{"formula": "β-Al₁.₂₅In₀.₂₅Ga₀.₅O₃/β-Ga₁.₂₅Al₀.₇₅O₃ on β-Al₀.₅In₀.₂₅Ga₁.₂₅O₃(010)", "xc": "an ML model of a dielectric-dependent hybrid + SOC", "remark": "this method failed a lab check", "conduction band offset of the second layer with respect to the first layer [eV]": 0.02}